ML estimates for known or invented materials:

Q: What does ML-r2SCAN and r2SCAN+rVV10 give for Cl1 O1 P1 in P2_1, #4?
A: The εs is 4.46.

Q: What does ML-PBEsol+U give for Cd1 O3 Ti1 in Pc, #7?
A: The εs is 65.2.

Task: estimate the ML-r²SCAN result for Ba1 F1 Sc1 Te2 in P-1, #2.
Answer: εs 17.0

Task: estimate the ML-r2SCAN and r2SCAN+rVV10 result for Be1 Rb1 Sb1 in P4/nmm, #129.
Answer: εs 10.2

Task: estimate the ML-r2SCAN+U and HSE06 result for Cr2 F17 O3 V3 in Cc, #9.
Answer: εs 7.1

Task: estimate the ML-r²SCAN result for S1 Si1 Sr3 in Pnma, #62.
Answer: εs 21.8

Q: What does ML-r2SCAN+rVV10 and HSE06 give for Na4P2Se6 in Cmce?
A: The εs is 7.7.

Task: estimate the ML-r²SCAN result for C8 N8 Ni2 W1 in I4/mcm, #140.
Answer: εs 3.81